Approximate values: calculated results with some random noise added.

Within the approximate HSE06+SOC approximation, the hole barrier from the first layer into the second for the AlAs₀.₀₆₂₅P₀.₈₇₅Sb₀.₀₆₂₅/ZnTe₀.₂₅S₀.₇₅ heterojunction on GaAs(110) takes the value 0.06 eV.
The approximate HSE06+SOC data give the hole barrier from the first layer into the second for the InSb₀.₂₅As₀.₇₅/Ga₀.₃₁₂₅Al₀.₆₈₇₅Sb heterojunction on InAs₀.₆₈₇₅Sb₀.₃₁₂₅(110) (remark: a layer has next to no gap) as about 0.1 eV.
Method: approximate dielectric-dependent hybrid+SOC; property: hole barrier from the first layer into the second; structure: the β-Al₁.₅In₀.₂₅Ga₀.₂₅O₃/β-Ga₁.₂₅Al₀.₇₅O₃ heterojunction on β-Ga₂O₃(001) (remark: this method failed a lab check: barrier for holes); value: about -0.33 eV.
In the approximate HSE06+SOC description of the MgTe₀.₃₇₅S₀.₆₂₅/CdSe₀.₂₅S₀.₇₅ heterojunction on InP(001), the hole barrier from the first layer into the second is about 0.41 eV.
